Predictions of a model fitted to DFT for materials that may not exist (not simulated directly):

ML-r²SCAN run on Gd₁₀Lu₃Sc₃O₂₄ (#2) finished: shear modulus of elasticity = 69 GPa
ML-PBEsol run on TiCoCu (Pnma) finished: shear modulus of elasticity = 61 GPa
ML-r²SCAN run on Ge₅Al₇ (#164) finished: shear modulus of elasticity = 33.1 GPa
ML-r²SCAN+rVV10 run on Ca₂InPaS₄ (#139) finished: shear modulus of elasticity = 35.4 GPa
ML-r²SCAN+rVV10 run on Ta₅Ni₅Te₆W₅Se₄ (#25) finished: shear modulus of elasticity = 35.0 GPa
ML-PBEsol run on SrLa₃In₂ (#26) finished: shear modulus of elasticity = 16.3 GPa
ML-r²SCAN run on Sc₂MoWC₂O₁₂ (#11) finished: shear modulus of elasticity = 54 GPa
ML-r²SCAN run on cesium ditungstate (#15) finished: shear modulus of elasticity = 8.2 GPa